Values estimated by a neural network for materials that may not exist:

I-4 ZnGa2S4(100) on Fm-3m SrO(100); ML-r2SCAN+rVV10 with HSE06 band edges; band offset VBM(ZnGa₂S₄) − VBM(SrO): -2.23 eV
O₃SrZn₂ (space group Immm, #71); ML-G0W0 with spin-orbit coupling; predicted band gap: 3.42 eV
BDyO₃ (space group P6₃/m, #176), (101̄1) face; ML-r²SCAN (remark: 4f levels left out); E_vac − E_VBM: 6.17 eV
BSc₃Se₆ (space group Cmc2₁, #36); ML-r2SCAN+rVV10; valence-band hole effective mass: 0.66 m_e